All values below are estimates from a machine-learned model of what the named method would give, not calculations or measurements. Some random noise has been added.

Within ML-estimated r2SCAN, the interfacial segregation energy for substitutional Al on the Si site at the buried interface of Ti3Ga (relaxed from COD 1523233)-covered Si(111) (remark: an idealized interface) comes to -1.2 eV.
Within the ML-estimated HSE06 approximation, the pair binding energy for a single Al interstitial paired with one Zr atom in an interstitial position at nearest-neighbour distance in GaAs (F-43m) (remark: all defects neutral) takes the value about 0.8 eV.
According to ML-estimated r2SCAN+rVV10, the relaxed separation energy per unit area for rock salt-type VN(001) coated with Ag(111), with P impurities at 4.8e14 cm⁻² at the boundary (remark: this method has passed no lab check, and failed one on pairs that react) equals 0.98 J/m2.
Density functional theory with ML-estimated r2SCAN puts the energy of segregation (dopant at the optimal interface site minus dopant in the semiconductor) for Al on the Si sublattice at the interface of SiGe(001) with an overlayer of Er (remark: an idealized interface) at -0.6 eV.
The ML-estimated HSE06 value of the defect-pair binding energy (all species neutral, positive for attraction) for a defect pair in MoS2 (P63/mmc) with a single Zr interstitial next to the Fe-on-Mo substitution is about 1.7 eV.
